| Formula | Symmetry | Theory | Result |
|---|---|---|---|
| Zr5Mn4Rh | P4/mmm | ML-r²SCAN | DOS at the Fermi level (SOC included) 0.80 per eV per atom |
| Cr3Pd2 | I4/mmm | ML-r²SCAN | ferromagnetic stabilization energy relative to the lowest competing magnetic order -329 meV per magnetic atom |